{"formula": "monolayer MoS2 on Cr(110)", "xc": "ML-r2SCAN+rVV10", "work of separation without relaxation [J m-2]": 2.08}
{"formula": "tin vanadium oxide SnV2O7", "sg": "P6_3/m", "xc": "ML-r2SCAN", "electron effective mass m* [m₀]": 3.2}
{"formula": "C9H13Cl2N3O4PtSe", "sg": "P-1", "xc": "ML-r2SCAN+rVV10", "hole effective mass mh* [m₀]": 9.9}
{"formula": "RbNpCl6", "sg": "R-3", "case": "(11-20) surface", "xc": "an ML model of the study of adsorption in HSE06 (starting from r2SCAN's structures)", "energy of oxygen adsorption with the Heyd–Scuseria–Ernzerhof (HSE06) functional [eV]": 3.07}